# Estimates from a network trained on simulations for materials that may not exist (not first-principles results)

Task: estimate the ML-r2SCAN+U result for a neutral missing Mn atom in BaMn3(PO4)3 (space group Imma) (under manganese-rich conditions).
Answer: formation energy 5.42 eV